Estimated by a model fitted to DFT

Ir(111)/ζ-Fe2N-structured Mo₂C(101) was studied in ML-estimated r2SCAN+rVV10 (remark: this method has passed no lab check, and failed one on pairs that react), where its work of separation equals 4.46 J m-2.
BaSb₂O₆(101̄2) covered by TiGa₃(001) was studied in ML-estimated r2SCAN+rVV10 (remark: this method failed a lab check: work of separation), where its work of separation equals 2.18 J m-2.
Within ML-estimated r2SCAN+rVV10, Cr₂AlC(0001) covered by Co₂MnSi(111) is found to have a work of separation of 5.19 J m-2.
Within ML-estimated r2SCAN+rVV10, Pnma Pt3Ge2(100) on I-4 Ti3Ge(110) is found to have a work of separation of 3.58 J m-2.
Within ML-estimated r2SCAN+rVV10, P6/mmm YSi2(10-11) on Cmcm ScGe(111) is found to have a work of separation of 1.71 J m-2.
Ge₂ON₂(100) covered by K₃P(101̄0) was studied in ML-estimated r2SCAN+rVV10, where its work of separation equals 2.1 J m-2.
Within ML-estimated r2SCAN+rVV10, NdS(100) covered by CoSi(100) is found to have a work of separation of 1.96 J m-2.
Hf(0001)/Zr-terminated orthorhombic perovskite-structured SrZrO₃(101) was studied in ML-estimated r2SCAN+rVV10 (remark: this method failed a lab check: a work of adhesion's change between two substrates), where its work of separation equals 2.03 J m-2.